Surrogate-model predictions

Q: What does ML-estimated HSE give for a Cu interstitial defect next to an O interstitial in cubic Y2O3 [Ia-3, cubic] (remark: shallow levels aren't counted)?
A: The transition level ε(1−/3−) measured down from the CBM is 0.33 eV.